Estimates from a network trained on simulations for real and hypothetical materials (not calculations)

ML-RPBE run on SrCu2VS5 (space group P212121), (001) surface finished: O adsorption energy (RPBE) = 1.43 eV
ML-r2SCAN meta-GGA run on HfIr₃ (space group Pm-3m), (1 1 1) surface plane finished: r2SCAN-calculated adsorption energy E_ads for H₂O = -0.91 eV
ML-RPBE run on NaMo8In (space group P4/nmm), (001) surface finished: H adsorption energy (RPBE) = 0.08 eV
an ML model of the study of adsorption in HSE06+D4 (starting from r2SCAN's structures) run on HfNb₃Ti (space group Cmcm), (0 0 1) surface plane finished: adsorption energy ΔE_H calculated with HSE06+D4 = -1.34 eV
ML-r2SCAN meta-GGA run on NiCuSi2 (space group P-4m2), (201) surface finished: meta-GGA (r2SCAN) adsorption energy for *S = -1.15 eV
ML-r2SCAN meta-GGA run on IrMo₄Pd₄ (space group P6₃/mmc), (10-10) surface plane finished: r2SCAN-calculated adsorption energy E_ads for OH = -1.13 eV
ML-RPBE run on Hf₂Sn (space group I4/m), (1 0 0) surface plane finished: OH adsorption energy using the revised PBE functional of Hammer, Hansen and Nørskov = -2.11 eV
ML-RPBE run on RhRu₃ (space group P-6m2), (0001) surface plane finished: H adsorption energy (RPBE) = -0.46 eV
ML-BEEF-vdW, on RPBE's structures run on BeS₅Zn₄ (space group P-4m2), (1110) surface plane finished: O adsorption energy (BEEF-vdW) = 1.49 eV
ML-r2SCAN meta-GGA run on Ni₃Pt₇Ru₂Zn₆ (space group P-3m1), (0001) surface plane finished: meta-GGA (r2SCAN) adsorption energy for *H = -0.32 eV
an ML model of the study of adsorption in HSE06+D4 (starting from r2SCAN's structures) run on Al₅Cu₅Y₂ (space group Pmmm), (1 0 3) surface plane finished: E_ads of OH (HSE06+D4) = -1.98 eV
ML-r2SCAN meta-GGA run on CrFe₃Ti₄ (space group P4/mmm), (0 0 1) surface plane finished: r2SCAN-calculated adsorption energy E_ads for H₂O = -1.02 eV
ML-r2SCAN meta-GGA run on Y4HfAs5 (space group I4/m), (100) surface finished: meta-GGA (r2SCAN) adsorption energy for *F = -1.86 eV
an ML model of the study of adsorption in HSE06+D4 (starting from r2SCAN's structures) run on CuHf₃O (space group Cmcm), (0 1 0) surface plane finished: E_ads of CO (HSE06+D4) = -3.61 eV
ML-RPBE run on Ag₂Au₄Sr (space group I4/mmm), (1 1 0) surface plane finished: CO adsorption energy using the revised PBE functional of Hammer, Hansen and Nørskov = -0.33 eV
ML-RPBE run on Ir13Cu2Si4 (space group Cmcm), (010) surface finished: CH₃ adsorption energy using the revised PBE functional of Hammer, Hansen and Nørskov = 0.51 eV